Properties predicted by machine learning for possibly hypothetical materials (not first-principles results)

## tetragonal AlBe2PN4 (space group I-4)
ML-r2SCAN results
total infrared absorption intensity: 8985 km/mol

## amorphous Al89Hf8Ba3 oxide
ML-r²SCAN with HSE06's shift results
remark: a learned potential made the glass; this method failed a lab check
optical constant n at 633 nm: 1.715

## cubic CaPtSe (space group P213)
ML-r2SCAN results
maximum effective transverse piezoelectric coefficient e_31,f: 0.38 C/m²

## Sr3Au2Si2 (space group C2/m)
ML-r2SCAN results
elastic stiffness constant C66: 23.5 GPa

## hexagonal Pd2Ni6SrCaB2 (space group P6/mmm)
ML-r2SCAN results
imaginary part of the interband dielectric function at 3 eV: 11.1

## orthorhombic NiCo4B4 (space group Immm)
ML-r2SCAN results
E: 342 GPa

## tetragonal Nb4V2O6I (space group I4/mmm)
ML-r2SCAN results
total density of states (TDOS) at E_F: 0.248 per eV per atom

## tetragonal IrPt4Zr (space group P4/mmm)
ML-r2SCAN results
E_coh per atom: 6.64 eV/atom

## InBiS3 (space group I41/amd)
ML-PBEsol results
E: 51 GPa

## tetragonal ZnMoV2 (space group P4/mmm)
ML-r2SCAN results
R(450 nm): 57.6 %

## triclinic SeP11Y18 (space group P1)
ML-r²SCAN+U results
volume per atom: 24.1 Å³ per atom

## rhombohedral K3IrN6O12 (space group R-3m)
ML-r2SCAN results
electronic polarizability: 26.8 Å³ per formula unit